One useful number: Li2RbFeAs2O8 has an ML-estimated longitudinal speed of sound of 4.51 km/s.